Approximate values from a learned model for possibly hypothetical materials.

ML-hybrid DFT (HSE06) run on FrHg2AlTe4 (space group I-42m) finished: predicted band-gap energy = 1.21 eV
ML-G0W0 with spin-orbit coupling run on ZrSi4SnO12 (space group P43212) finished: predicted band-gap energy = 7.75 eV
ML-hybrid DFT (HSE06) run on Mn3Zr4GeO16 (space group P1) finished: predicted band-gap energy = 3.14 eV
ML-hybrid DFT (HSE06) run on C13H10ClNO3S (space group P-1) finished: predicted band-gap energy = 3.96 eV
ML-DD-RSH-CAM with spin-orbit coupling run on RaIn4Se7 (space group P31) finished: predicted band-gap energy = 2.44 eV
ML-hybrid DFT (HSE06) run on GaB4As5 (space group C2) finished: predicted band-gap energy = 1.55 eV
ML-hybrid DFT (HSE06) run on FeCoAl4O8 (space group F-43m) finished: predicted band-gap energy = 2.77 eV
ML-hybrid DFT (HSE06) run on FeRh2Te (space group I4/mmm) finished: predicted band-gap energy = 0.00 eV
ML-hybrid DFT (HSE06) run on K3Rb5Li2Pu10O20 (space group F222) finished: predicted band-gap energy = 1.45 eV
ML-GW (G0W0@HSE06) run on Si2CAs (space group I-42d) finished: predicted band-gap energy = 0.87 eV
ML-hybrid DFT (HSE06) run on CaCN (space group Cmcm) finished: predicted band-gap energy = 0.00 eV
ML-hybrid DFT (HSE06) run on DyY3Ag3F15 (space group C2/c) (remark: 4f levels left out) finished: predicted band-gap energy = 4.78 eV
ML-hybrid DFT (HSE06) run on TiRe4Si5 (space group Cmmm) finished: predicted band-gap energy = 0.00 eV
ML-hybrid DFT (HSE06) run on MnTeS (space group R3m) finished: predicted band-gap energy = 0.00 eV
ML-hybrid DFT (HSE06) run on Co2Y3Cr(PO4)6 (space group R3) finished: predicted band-gap energy = 2.54 eV
ML-hybrid DFT (HSE06) run on C14H12F2N4S2 (space group P-1) finished: predicted band-gap energy = 3.82 eV
ML-G0W0 with spin-orbit coupling run on AlSn4B7O20 (space group P2_1/c) finished: predicted band-gap energy = 5.84 eV
ML-hybrid DFT (HSE06) run on strontium magnesium pyrophosphate (SrMgP2O7) (space group P2_1/c) finished: predicted band-gap energy = 7.23 eV
ML-hybrid DFT (HSE06) run on CsSrSb (space group P4/nmm) finished: predicted band-gap energy = 2.00 eV
ML-hybrid DFT (HSE06) run on Mg3TiO2(BO3)2 (space group Pmc2_1) finished: predicted band-gap energy = 4.05 eV
ML-hybrid DFT (HSE06) run on Li2Ag4TaVS8 (space group P-42m) finished: predicted band-gap energy = 1.99 eV
ML-hybrid DFT (HSE06) run on C7H15NO3 (space group P2_1) finished: predicted band-gap energy = 6.94 eV
ML-hybrid DFT (HSE06) run on KAuIn2S4 (space group P-3m1) finished: predicted band-gap energy = 2.09 eV
ML-HSE06+D3 run on BaF3 (space group P2/c) finished: predicted band-gap energy = 3.61 eV